Machine-learning estimates, not calculations

estimated HSE06 predicts that a Li atom at an interstitial site beside an As vacancy in zinc-blende BAs has a fixed-charge binding energy (q = +2) of 0.48 eV.
estimated HSE06 gives interstitial Ni diffusion in ZrO2 (P42/nmc) (tetragonal, charge 0) a migration barrier of 1.31 eV.